# Predictions of a model fitted to DFT for known or invented materials (not first-principles results)

With ML-r2SCAN+rVV10, we obtain for Bi(HSbO3)(SbO3) [Cmc2_1] a hole effective mass m_p* of 2.29 m_0. With ML-r2SCAN meta-GGA, we obtain for Na12MgZnGe3O14 [P212121] a hole effective mass m_p* of 20.4 m_0.